{"compound": "Sr₂CuF₆", "space_group": "Cmce", "method": "ML-r2SCAN", "slope of Eg versus pressure [meV/GPa]": -4}
{"compound": "YLa₂InO₆", "space_group": "P2₁/c", "method": "ML-r2SCAN", "slope of Eg versus pressure [meV/GPa]": 47}
{"compound": "AcGaS3", "space_group": "C2/m", "method": "ML-r²SCAN+rVV10", "slope of Eg versus pressure [meV/GPa]": -35}
{"compound": "Y₄N₂O₃", "space_group": "C2/m", "method": "ML-r2SCAN", "slope of Eg versus pressure [meV/GPa]": -11}
{"compound": "BaMoO₄", "space_group": "C2/m", "method": "ML-r2SCAN", "slope of Eg versus pressure [meV/GPa]": -2}
{"compound": "Fe3Sb3Te4Se2Cl3", "space_group": "Pnma", "method": "ML-r²SCAN+rVV10", "slope of Eg versus pressure [meV/GPa]": -26}
{"compound": "Ca2ZrSnO6", "space_group": "R3", "method": "ML-r2SCAN", "slope of Eg versus pressure [meV/GPa]": 48}
{"compound": "SrMoSe₄", "space_group": "P2₁/c", "method": "ML-r2SCAN", "slope of Eg versus pressure [meV/GPa]": -61}
{"compound": "ScHf₃F₁₅", "space_group": "R3̄c", "method": "ML-r2SCAN", "slope of Eg versus pressure [meV/GPa]": 44}
{"compound": "Sb₂S₅", "space_group": "C2/m", "method": "ML-r²SCAN+rVV10", "slope of Eg versus pressure [meV/GPa]": -109}
{"compound": "Zn₂Ga₂O₅", "space_group": "C222₁", "method": "ML-r2SCAN", "slope of Eg versus pressure [meV/GPa]": 23}
{"compound": "Ba₂NiN₂", "space_group": "I4/mmm", "method": "ML-r2SCAN", "slope of Eg versus pressure [meV/GPa]": -22}
{"compound": "Sr2CaP2", "space_group": "P-3m1", "method": "ML-r2SCAN", "slope of Eg versus pressure [meV/GPa]": -47}
{"compound": "MgSr₄Ti₅O₁₅", "space_group": "P4/mmm", "method": "ML-r2SCAN", "slope of Eg versus pressure [meV/GPa]": 11}
{"compound": "CsCeOF₃", "space_group": "Pbam", "method": "ML-r²SCAN+U", "slope of Eg versus pressure [meV/GPa]": 18}
{"compound": "Sr₅Ga₃Ag₃O₁₂F₉", "space_group": "P2₁/m", "method": "ML-r²SCAN+U", "slope of Eg versus pressure [meV/GPa]": -2}
{"compound": "C4H2O4Ge", "space_group": "P21/c", "method": "ML-r²SCAN+rVV10", "slope of Eg versus pressure [meV/GPa]": -107}
{"compound": "Ca₂TeO₅", "space_group": "C2/c", "method": "ML-r2SCAN", "slope of Eg versus pressure [meV/GPa]": 55}
{"compound": "Cs₂Pt(H₂O₂)(CB)₄", "space_group": "C2/c", "method": "ML-r2SCAN", "slope of Eg versus pressure [meV/GPa]": -34}
{"compound": "BaNi₂Cl₆", "space_group": "P3̄1m", "method": "ML-r²SCAN+U", "slope of Eg versus pressure [meV/GPa]": -8}
{"compound": "PbCu₂(SeTe₃)₂Br₂", "space_group": "Cmcm", "method": "ML-r2SCAN", "slope of Eg versus pressure [meV/GPa]": -36}
{"compound": "SrSc₂PtO₆", "space_group": "P2₁/c", "method": "ML-r2SCAN", "slope of Eg versus pressure [meV/GPa]": 18}
{"compound": "LiInHfTeSe6", "space_group": "C2", "method": "ML-r²SCAN+rVV10", "slope of Eg versus pressure [meV/GPa]": -70}
{"compound": "La₆RhO₁₂", "space_group": "R3̄", "method": "ML-r2SCAN", "slope of Eg versus pressure [meV/GPa]": -7}